A fitted model's guesses for known or invented materials (not calculations)

- Yb2InCo2Si6Ge2 (No. 156): ML-DFT (r2SCAN) avg. Im ε_inter for λ from 800 to 2500 nm 30.8
- SrTe6 (No. 63): ML-DFT (r2SCAN) avg. Im ε_inter for λ from 800 to 2500 nm 37.3
- Sr2Ag4ScSn3 (No. 115): ML-DFT (r2SCAN) avg. Im ε_inter for λ from 800 to 2500 nm 27.1
- La2AuZn6Ir4 (R-3m): ML-DFT (r2SCAN) avg. Im ε_inter for λ from 800 to 2500 nm 39.8
- Ca2GeBi5 (No. 107): ML-r2SCAN+rVV10 avg. Im ε_inter for λ from 800 to 2500 nm 58.6
- La3NiAl (No. 136): ML-DFT (r2SCAN) avg. Im ε_inter for λ from 800 to 2500 nm 49.6
- BaMo4 (No. 139): ML-DFT (r2SCAN) avg. Im ε_inter for λ from 800 to 2500 nm 34.7
- Ca2Au3Ge (No. 25): ML-DFT (r2SCAN) avg. Im ε_inter for λ from 800 to 2500 nm 19.6
- VCrNiLa (Pmmm): ML-DFT (r2SCAN) avg. Im ε_inter for λ from 800 to 2500 nm 36.4
- SnMg2ZrZn2Ir2 (P-4m2): ML-DFT (r2SCAN) avg. Im ε_inter for λ from 800 to 2500 nm 24.2
- VSe4 (No. 124): ML-DFT (r2SCAN) avg. Im ε_inter for λ from 800 to 2500 nm 10.2
- Li3Pd5 (No. 115): ML-DFT (r2SCAN) avg. Im ε_inter for λ from 800 to 2500 nm 36.2